Estimated by a model fitted to DFT

[ML-estimated r2SCAN+rVV10] Sc3InN(100) on a TbZn(100) substrate: W_sep = 2.38 J/m^2
[ML-estimated r2SCAN+rVV10] P63/mmc Ti3AlC2(0001) on Fm-3m Ag(100): W_sep = 3.2 J/m^2
[ML-estimated r2SCAN+rVV10] BaMg2Sb2(10-11) on a KBr(100) substrate: W_sep = 0.42 J/m^2
[ML-estimated r2SCAN+rVV10] NbC(100) on an Y2C3(100) substrate: W_sep = 1.72 J/m^2